Neural-network predictions

- Nd2TlCuSnS6 [P2/m]: ML-DFT-r2SCAN clamped-ion dielectric permittivity ε(∞) 8.3
- Nd₂AgHg₃(010) surface [Fmmm]: ML-DFT-r2SCAN work function 3.74 eV
- Si₃Se₇ [Cc]: ML-DFT-r2SCAN predicted electronic band gap 2.03 eV
- In16SnBe7Te32 [I-4]: ML-HSEsol predicted electronic band gap 0.92 eV
- UFe₇Ag₂(101) surface [C2/m]: ML-RPBE Ead of S using RPBE -2.32 eV
- Sr3Zr4Al8HRu3 [Pmma]: ML-DFT-r2SCAN predicted electronic band gap 0.00 eV
- Sr(XeF₂)₅(AsF₆)₂ [Fmmm]: ML-DFT-r2SCAN effective mass of holes 4.2 m_e
- BaCuGe2O6 [Pbca]: ML-r²SCAN+U predicted electronic band gap 2.53 eV